Estimates for ideal, clean interfaces

We ran estimated r²SCAN+rVV10 on NbRh<sub>3</sub>(111) on Ti<sub>5</sub>Si<sub>4</sub>(001) and found that its work of separation is 4.34 J/m².

When Sn(110) on Ti<sub>2</sub>AlC(0001) is calculated with estimated r²SCAN+rVV10, the work of separation is 3.26 J/m².

We ran estimated r²SCAN+rVV10 on hexagonal Co(0001) on InTe(100) and found that its work of separation is 1.84 J/m².

We ran estimated r²SCAN+rVV10 on fcc palladium(111) on top of rhombohedral lithium cobalt oxide (101̄4) (remark: this method failed a lab check: work of separation) and found that its work of separation is 1.72 J/m².

When CoGa<sub>3</sub>(001) on NdTe(100) is calculated with estimated r²SCAN+rVV10, the work of separation is 1.81 J/m².

We ran estimated r²SCAN+rVV10 on monoclinic Ga<sub>2</sub>O<sub>3</sub>(100) on ZnGa<sub>2</sub>Te<sub>4</sub>(100) and found that its work of separation is 0.21 J/m².

When P6/mmm VB2(10-11) on P42/mnm MnF2(100) is calculated with estimated r²SCAN+rVV10 (remark: this method failed a lab check: work of separation), the work of separation is 0.94 J/m².

We ran estimated r²SCAN+rVV10 on AlP(110) on NdAlO<sub>3</sub>(10-14) and found that its work of separation is 1.38 J/m².